Surrogate-model predictions

When a vacancy of O next to interstitial Li in monoclinic HfO2 (P21/c) is calculated with ML-HSE06 (remark: shallow levels aren't counted), the charge-state transition level (0/1−) referenced to the VBM is 5.16 eV.